Estimated by a model fitted to DFT

estimated HSE06 run on monoclinic HfO2, Li_Hf-N_O pair finished: binding energy (Fermi level at the conduction band's bottom) = -1.05 eV
ML-estimated HSE06 run on 4H-SiC, one Sn atom in place of a host Si atom with Si at a site normally held by C as its nearest neighbour (remark: shallow levels aren't counted) finished: thermodynamic charge transition level (+1/0) from the valence band = 0.58 eV